To the reader: each result here is what a machine-learned model estimates the named functional would give, not a calculation or measurement. Some random noise has been added.

For the Ge-on-Si substitution at an interface site in the Pt/Si (111) stack (remark: an idealized interface), surrogate DFT-r2SCAN gives the segregation energy (negative when the best interface site is more stable than a site inside the semiconductor) as 0.0 eV.
Surrogate DFT-r2SCAN predicts the best-site segregation energy (interface minus semiconductor interior) for an interstitial H atom placed at the PdSi (MnP type)-on-SiGe (110) interface (remark: an idealized interface) to be about -0.7 eV.
The surrogate DFT-r2SCAN result for the minimum segregation energy (interface minus semiconductor interior, at the most favourable site) of Hf2Ni on Si (001) with Bi substituting for Si at the interface (remark: an idealized interface) is about -1.1 eV.
The surrogate DFT-r2SCAN functional places the segregation energy (energy change on moving the dopant from inside the semiconductor to its most stable interface site) for the B-on-Si substitution at the buried interface of Rh (fcc)-covered SiGe (001) (remark: an idealized interface) at about -0.19 eV.
Question: For the RhGe/Si (001) interface with one Te atom in place of a host Si atom (remark: an idealized interface), what is the segregation energy per dopant atom in surrogate DFT-r2SCAN? Answer: -1.7 eV.
Density functional theory with surrogate DFT-r2SCAN puts the interfacial segregation energy for substitutional Be on the Si site at the interface between PdGa5 and Si (001) (remark: an idealized interface) at -2.0 eV.
[surrogate DFT-r2SCAN] The segregation energy (dopant energy at the best interface site minus that inside the semiconductor) for Ca (fcc) on Si (110) with Al occupying one Si site at the interface (remark: an idealized interface) is -0.75 eV.
